Output of a DFT surrogate for materials that may not exist (not simulated directly).

[ML-DFT-r2SCAN] Mn6Ag2HgPdRh2 (P4/nmm): bulk modulus B = 113 GPa
[an ML model of a dielectric-dependent hybrid + spin-orbit coupling] BiAlxSc1−xO3 (x = 0.5)/AgTaO3 heterojunction, coherently strained to (001)-oriented LaAlO3 (remark: this method failed a lab check): VBO (BiAl0.5Sc0.5O3 relative to AgTaO3) = 0.17 eV
[ML-DFT-r2SCAN] InRhVO6 (P21), (30-1) surface, from the bulk band edges: ionisation energy = 6.68 eV
[ML-r²SCAN+U] ZnScCrO4 (No. 74): modulus of rigidity = 78 GPa
[an ML model of a dielectric-dependent hybrid + spin-orbit coupling] β-Al0.25In0.25Ga1.5O3/β-(AlxGa1−x)2O3 (x = 0.625) heterojunction, coherently strained to (001)-oriented β-AlGaO3 (remark: this method failed a lab check): CBO (β-Al1.25Ga0.75O3 relative to β-Al0.25In0.25Ga1.5O3) = 1.25 eV
[ML-DFT-r2SCAN] LaPtThN3 (Imm2), (101) surface: surface energy σ = 1.27 J/m²
[ML-r²SCAN+rVV10] MnNb2Te6 (No. 123): estimated band gap E_g = 0.00 eV
[ML-DFT-HSE06] BeTe (P63mc), interstitial H (remark: further charges may be stable): (+/0) donor level above the valence band = 0.67 eV
[ML-r²SCAN+rVV10] F-43m CuBr(110) on top of Pmmn Cu3Al(100), coincidence cell 4 (remark: this method failed a lab check): work of separation (WoS) = 1.02 J/m²
[ML-DFT-r2SCAN] ZnTe(110)/VIr3 interface: interfacial energy per unit area (γ_int) = 1.51 J/m²
[ML-DFT-r2SCAN] non-crystalline HfSrON (26.9 at.% Hf, 12.7 at.% Sr, 48.3 at.% O and 12.1 at.% N) (remark: a learned potential made the glass): ε_s = 17.2
[ML-DFT-r2SCAN] body-centered cubic Mo, dilute solid solution of beryllium: heat of solution with respect to the pure elemental solute = 0.16 eV